compound	space group	case	method	remark	result
rhombohedral CaPd4Ag2Al	#166	-	ML-r²SCAN	-	compression modulus 110 GPa
monoclinic Cu2UO2(PO4)2	#12	-	ML-r²SCAN	-	average electron effective mass 11 m₀
cubic Ta6NiAu	#200	-	ML-r²SCAN	-	free-carrier plasma frequency 3.2 eV
hexagonal Zr	#194	dilute-limit Au incorporation	ML-r²SCAN	-	impurity solution energy relative to its pure element -0.7 eV
orthorhombic BaAsAg2	#38	-	ML-r²SCAN	-	compression modulus 50 GPa
tetragonal MoO2 (001) grown on tetragonal HgCdTe2 (100) [zincblende (110)]	-	-	ML-r2SCAN+rVV10	this method failed a lab check	work of separation per unit area 0.6 J m-2
amorphous Si90O10 (mass density 2.453 g cm⁻³)	-	-	ML-r2SCAN+rVV10	a learned potential made the glass	modulus of elasticity in tension 120 GPa
Pt (111) bonded to γ-LiAlO2-type LiAlO2 (100)	-	-	ML-r2SCAN+rVV10 with HSE06 band edges	-	Schottky barrier to the conduction band 3.3 eV